monoclinic Y5Nb8Zn3Au intermetallic (space group Pm) by ML-r²SCAN → ρ·λ 21.3 ×10⁻¹⁶ Ω m²
tetragonal LaMn2Si2 (lanthanum manganese silicide) (space group I4/mmm) by ML-r²SCAN → ρ·λ 27.5 ×10⁻¹⁶ Ω m²
orthorhombic Ba3P2Ge2 (space group Immm) by ML-r²SCAN → ρ·λ 34.9 ×10⁻¹⁶ Ω m²
monoclinic Pd5Bi3 intermetallic (space group C2/c) by ML-r²SCAN → ρ·λ 18.4 ×10⁻¹⁶ Ω m²
Ti3FeRu2Au (space group Cmce) by ML-r²SCAN → ρ·λ 18.1 ×10⁻¹⁶ Ω m²
monoclinic CaSc3Ga7Pt4 intermetallic (space group C2/m) by ML-r²SCAN → ρ·λ 18.5 ×10⁻¹⁶ Ω m²
La3YCo8P8 (space group P4mm) by ML-r²SCAN → ρ·λ 17.3 ×10⁻¹⁶ Ω m²
monoclinic La2PtSn3 intermetallic (space group Cm) by ML-r²SCAN → ρ·λ 40.5 ×10⁻¹⁶ Ω m²
Ca6Ti3Ni4Pd9 (space group R-3m) by ML-r²SCAN → ρ·λ 27.4 ×10⁻¹⁶ Ω m²
SrLa5Bi6 (space group C2/m) by ML-r2SCAN+rVV10 → ρ·λ 42.4 ×10⁻¹⁶ Ω m²
rhombohedral Co3RhPt2 intermetallic (space group R32) by ML-r²SCAN → ρ·λ 9.8 ×10⁻¹⁶ Ω m²
tetragonal Mg2AgBi intermetallic (space group P4/mmm) by ML-r2SCAN+rVV10 → ρ·λ 11.4 ×10⁻¹⁶ Ω m²
cubic SmO (samarium oxide) (space group Fm-3m) by ML-r²SCAN → ρ·λ 8.9 ×10⁻¹⁶ Ω m²
monoclinic Co3Ni4Ca intermetallic (space group C2/m) by ML-r²SCAN → ρ·λ 12.2 ×10⁻¹⁶ Ω m²
tetragonal Ni4Sb3Zn (space group P4/mmm) by ML-r²SCAN → ρ·λ 10.2 ×10⁻¹⁶ Ω m²
tetragonal MgAl3Ag2Bi2O4 (space group P4mm) by ML-r2SCAN+rVV10 → ρ·λ 30.1 ×10⁻¹⁶ Ω m²
Co2IrSi (space group F-43m) by ML-r²SCAN → ρ·λ 9.5 ×10⁻¹⁶ Ω m²
trigonal Mg2ZnFe4Ir2Rh11 (space group P-31m) by ML-r²SCAN → ρ·λ 16.3 ×10⁻¹⁶ Ω m²
orthorhombic Cu6IrO8 (copper iridium oxide) (space group Immm) by ML-r²SCAN → ρ·λ 97 ×10⁻¹⁶ Ω m²
tetragonal LaCuAgP2 (lanthanum copper silver phosphide) (space group P4/nmm) by ML-r²SCAN → ρ·λ 25.4 ×10⁻¹⁶ Ω m²
monoclinic Hf2Au3 intermetallic (space group C2/m) by ML-r²SCAN → ρ·λ 24.1 ×10⁻¹⁶ Ω m²
rhombohedral LiMg3Zn intermetallic (space group R3m) by ML-r²SCAN → ρ·λ 12.7 ×10⁻¹⁶ Ω m²
triclinic Ca2RhZn3 intermetallic (space group P-1) by ML-r²SCAN → ρ·λ 18.0 ×10⁻¹⁶ Ω m²
tetragonal Mg4Co3Ga intermetallic (space group P4/mmm) by ML-r²SCAN → ρ·λ 19.6 ×10⁻¹⁶ Ω m²